These calculated values have been blurred a little, so none is exact

According to approximate HSE, a C_{O}-Zr_{Hf} pair in m-HfO2 has a transition level above valence band (+4/+3) of 2.25 eV.